## K2ScPuTe4 (P2/m)
ML-r²SCAN+rVV10 results
m_h*: 0.76 m_e

## (010) InFe3O6 surface (P-1)
an ML model of the study of adsorption in HSE06 (starting from r²SCAN's structures) results
ΔE_ads(CO) at the HSE06 level: -0.32 eV